Within ML-r2SCAN, tetragonal Ge2 Ni2 Y1 (I4/mmm) (remark: probably metallic, and in good metals electrons carry most of the heat) is found to have a κ$_{min}$ of 0.94 W/(m·K).

tetragonal In1 Ir1 Sr1 (P4/nmm) was studied in ML-r2SCAN, where its worst-axis resistivity scaling figure of merit ρ$_0$ × λ equals 101 ×10⁻¹⁶ Ω m².

R-3m RbDyS2(0001) on C2/c HfMo2O8(20-1) was studied in ML-r²SCAN+rVV10, where its shortest nearest-neighbor distance across the interface equals 2.86 angstrom.

Cu3SbTe3As6Se9 (P4/nmm) was studied in ML-r²SCAN and r²SCAN+rVV10, where its electronic polarizability equals 85 Å³ per formula unit.